Estimated by a model fitted to DFT

TiIr3(100) [Pm-3m]/Zr3Te(110) [I-4] interface by ML-r2SCAN+rVV10 → work of separation W_sep 6 J m⁻²
TaGe2(0001) [P6222]/CsO(010) [Immm] interface by ML-r2SCAN+rVV10 (remark: this method failed a lab check: work of separation) → work of separation W_sep 1.1 J m⁻²
Nb3B2(111) [P4/mbm]/Pt(100) [Fm-3m] interface by ML-r2SCAN+rVV10 → work of separation W_sep 5.7 J m⁻²
K3P(10-10) [P63/mmc]/ScF3(110) [Pm-3m] interface by ML-r2SCAN+rVV10 → work of separation W_sep 0.5 J m⁻²
Cu(001) on a rock salt-type KBr(110) substrate by ML-r2SCAN+rVV10 (remark: this method failed a lab check: a work of adhesion's change between two substrates) → work of separation W_sep 0.5 J m⁻²
P-3m1 Sb2Te(0001) on P63/mmc Cr2AlC(0001) by ML-r2SCAN+rVV10 → work of separation W_sep 2.4 J m⁻²
Nb(110) on a rock salt-type NbN(110) substrate by ML-r2SCAN+rVV10 (remark: this method has passed no lab check, and failed one on pairs that react) → work of separation W_sep 4.1 J m⁻²
P6/mmm ZrB2(0001) on P-3m1 Tm2O2S(0001) by ML-r2SCAN+rVV10 (remark: this method failed a lab check: work of separation) → work of separation W_sep 2.8 J m⁻²
Mg2SiO4(101) [Pnma]/Ge2As2Te5(0001) [P-3m1] interface by ML-r2SCAN+rVV10 → work of separation W_sep 0.5 J m⁻²
Bi4Se3(0001) [R-3m]/Nb3Ge(100) [Pm-3n] interface by ML-r2SCAN+rVV10 → work of separation W_sep 2.4 J m⁻²
La(001) on NbO(110) (niobium monoxide structure) by ML-r2SCAN+rVV10 (remark: this method has passed no lab check, and failed one on pairs that react) → work of separation W_sep 3 J m⁻²
GeTe(110) [Fm-3m]/Ge3N4(10-10) [P31c] interface by ML-r2SCAN+rVV10 → work of separation W_sep 1.8 J m⁻²
PdSb2(100) [Pa-3]/CuNbO3(110) [C2/m] interface by ML-r2SCAN+rVV10 (remark: this method failed a lab check: work of separation) → work of separation W_sep 0.7 J m⁻²
Pt2Si(100) [I4/mmm]/In(001) [I4/mmm] interface by ML-r2SCAN+rVV10 → work of separation W_sep 2.3 J m⁻²
Mo(110) [Im-3m]/SrSn(001) [Cmcm] interface by ML-r2SCAN+rVV10 → work of separation W_sep 2.1 J m⁻²
Fe(110) on a TaN(110) (rock salt type) substrate by ML-r2SCAN+rVV10 (remark: this method has passed no lab check, and failed one on pairs that react) → work of separation W_sep 4.2 J m⁻²